Estimates for ideal, clean interfaces

| compound | theory | remark | work of separation W_sep [J/m^2] |
|---|---|---|---|
| B2 HoHg (100)/tetragonal CuAu (001) | ML-predicted r2SCAN+rVV10 | - | 3.49 |
| Os (0001)/PbWO₄ (101) (scheelite type) | ML-predicted r2SCAN+rVV10 | this method failed a lab check: a work of adhesion's change between two substrates | 0.88 |